{"compound": "orthorhombic BaSrNiAg", "space_group": "Pmn2_1", "method": "ML-r2SCAN+rVV10", "shear modulus [GPa]": 12}
{"compound": "orthorhombic LaInO3(100)/trigonal MgBe2N2(0001) junction", "method": "ML-r2SCAN+rVV10 with HSE06 band edges", "valence offset (film less substrate) [eV]": -2.1}
{"compound": "monoclinic Ti4Sb7AsO28", "space_group": "Cc", "method": "ML-r2SCAN+U", "remark": "without LO-TO splitting", "highest zone-center phonon [cm-1]": 892}
{"compound": "amorphous B39Ge21Zn20Al20 oxynitride with 67% N", "method": "ML-r2SCAN+rVV10", "remark": "a learned potential made the glass", "Young's modulus [GPa]": 123}
{"compound": "2L-MoAs2S7", "method": "ML-r2SCAN+rVV10", "remark": "this method failed a lab check", "work of separation [J/m²]": 0.24}
{"compound": "HfS2", "space_group": "P-3m1", "system": "Co on Hf's site", "method": "ML-DFT-HSE06", "remark": "further charges may be stable", "transition level above valence band (0/-1) [eV]": 0.4}
{"compound": "amorphous silicon strontium tantalum oxynitride (Sr/(Si+Sr+Ta) = 0.2, Ta/(Si+Sr+Ta) = 0.12, N/(N+O) = 0.33)", "method": "ML-DFT-r2SCAN", "remark": "a learned potential made the glass", "predicted gap with tail states [eV]": 2.8}
{"compound": "Ca2CdSbP", "space_group": "Cmc21", "system": "(151) surface, from the bulk band edges", "method": "ML-DFT-HSE06", "ionization potential [eV]": 3.5}
{"compound": "orthorhombic Fe2Co2IrGa", "space_group": "Pmma", "method": "ML-DFT-r2SCAN", "plasma frequency [eV]": 4.4}
{"compound": "tetragonal SrPt2S3", "space_group": "P4_12_12", "method": "ML-DFT-r2SCAN", "bulk modulus [GPa]": 72}
{"compound": "monoclinic Nb15Al3Rh2O45", "space_group": "C2", "method": "ML-DFT-r2SCAN", "remark": "without LO-TO splitting", "highest zone-center phonon [cm-1]": 953}
{"compound": "monoclinic Mg2Pd2Ga", "space_group": "C2/c", "method": "ML-r2SCAN, from the Fermi surface", "mean plasma frequency [eV]": 4.6}
{"compound": "monoclinic LiMn3Cd2Te6", "space_group": "C2/m", "system": "(100) surface plane", "method": "ML-DFT-r2SCAN", "work function [eV]": 5.1}
{"compound": "monoclinic TiO2", "space_group": "C2/m", "system": "Li_i center, growth conditions giving the lowest defect formation energy", "method": "ML-r2SCAN with HSE06 band edges", "remark": "further charges may be stable", "formation energy with Fermi level in mid gap [eV]": -1.3}
{"compound": "tetragonal LuTaO4", "space_group": "I4_1/a", "system": "Ti_Ta center, growth conditions giving the lowest defect formation energy", "method": "ML-r2SCAN with HSE06 band edges", "remark": "further charges may be stable", "formation energy with Fermi level in mid gap [eV]": -0.3}
{"compound": "tetragonal Co4Pa3", "space_group": "I4_1/amd", "method": "ML-DFT-r2SCAN", "mean linear thermal expansion at 300 K [ppm/K]": 9}
{"compound": "4H-SiC/a-Sn0.6Ge0.4O2 interface", "method": "ML-r2SCAN with hybrid band edges", "remark": "a learned potential made the glass; this method failed a lab check", "electron barrier [eV]": -1.6}
{"compound": "monoclinic FeCo2CuPt", "space_group": "C2/m", "method": "ML-DFT-r2SCAN", "bulk modulus [GPa]": 199}
{"compound": "RuAl(110)/ML WSSe (Se side down) contact", "method": "ML-r2SCAN+rVV10 with HSE06 band edges", "remark": "this method failed a lab check", "electron barrier [eV]": 1.0}
{"compound": "monoclinic C2H6N4NaO4P", "space_group": "C2/c", "method": "ML-r2SCAN+rVV10", "electron effective mass [m_e]": 3}
{"compound": "Cu(Au) alloy at 800 K", "method": "ML-DFT-r2SCAN", "free energy of segregation to grain boundaries [eV]": -0.3}
{"compound": "hexagonal MoTe2(0001)/trigonal SiO2(10-10) junction, coincidence cell 2", "method": "ML-r2SCAN+rVV10 with HSE06 band edges", "valence offset (film less substrate) [eV]": 4.3}
{"compound": "rhombohedral Zr3NbMn4Co8Sb8", "space_group": "R3m", "method": "ML-DFT-r2SCAN", "bulk modulus [GPa]": 126}
{"compound": "amorphous SiO2/HfO2 stack with a layer of protactinium oxide", "method": "ML-DFT-r2SCAN", "remark": "a learned potential made the glass; this method failed a lab check; the HfO2 is largely crystalline", "threshold shift [V]": -0.21}